The (010) surface of Zr6ZnO (P-1) was studied in ML-DFT (r2SCAN), where its surface energy equals 1.7 J m⁻².
tetragonal Ru<sub>2</sub>Pd<sub>3</sub> (P-4c2, #116) was studied in ML-DFT (r2SCAN), where its predicted bandgap energy equals 0.0 eV.
Within ML-DFT (r2SCAN), a neutral La vacancy in La4NTe3Cl3 (P63mc) (La-rich) is found to have a defect formation energy of 7.0 eV.
Within ML-DFT (r2SCAN), ScPd6Ga2 (C2/m) is found to have an intraband plasma frequency of 4.5 eV.
BAs(110) covered by Pt<sub>2</sub>Si was studied in ML-DFT (r2SCAN), where its interfacial energy γ equals 1.3 J m⁻².
Within ML-r²SCAN with HSE06 band edges, Ti2Pd3 on GaN(0001) (remark: this method failed a lab check) is found to have an n-type SBH of 0.6 eV.
Within ML-r²SCAN+rVV10, CdCN<sub>2</sub>(01-12) [R-3m] with a GaS(0001) [P6<sub>3</sub>/mmc] overlayer, lattice match 2 (remark: this method failed a lab check) is found to have a work of separation W<sub>sep</sub> of 0.3 J m⁻².
NaAgXeO2 (P21/c) was studied in ML-DFT (r2SCAN) (remark: without LO-TO splitting), where its top zone-centre optical mode equals 568 cm⁻¹.